All results below come from a machine-learned surrogate that estimates what the named method would give; none is a calculation or measurement. Some random noise has been added.

For reference, the ML-r2SCAN interface segregation energy (referenced to the dopant inside the semiconductor, negative if the best interface site attracts it) for a single S interstitial where Zn meets Si(111) (remark: an idealized interface) is -2.3 eV.
Note on the Cu interstitial located at the Si(001)/Rh (fcc) boundary (remark: an idealized interface): minimum segregation energy (interface minus semiconductor interior, at the most favourable site) with ML-r2SCAN is -1.0 eV.
The predicted work of separation after relaxation for TiN(001) bonded to HfSi(111) (FeB structure) with H at a dose of 2.1e14 cm^-2 in between (remark: this method has passed no lab check, and failed one on pairs that react), using ML-r2SCAN+rVV10, is 1.4 J/m².
For the TaIr3/Si(110) heterointerface hosting Zn occupying one Si site (remark: an idealized interface), the interfacial segregation energy (energy at the preferred interface site, taking the semiconductor interior as zero) expected from ML-r2SCAN is -2.5 eV.
Next is Mn at an interstitial site and a single Sc interstitial on neighbouring sites in Sc2O3, where ML-HSE06 puts the neutral-pair binding energy at about -0.36 eV.
The value we adopt for the ML-r2SCAN best-site segregation energy of substitutional As where Nb3Ga2 meets Si(110) (remark: an idealized interface) is -1.0 eV.
The work of separation after relaxation that ML-r2SCAN+rVV10 assigns to Sn(100) on PdCoO2(01-12) (delafossite structure) with 1.1e15 atoms/cm² of F trapped beneath the film (remark: this method has passed no lab check, and failed one on pairs that react) is about 1.49 J/m2.
Based on ML-HSE06, the pair binding energy (neutral charge states, negative if unbound) for substitutional Sc on the Si site and a single N atom replacing Si on neighbouring sites in SiGe (F-43m) is estimated at 1.6 eV.
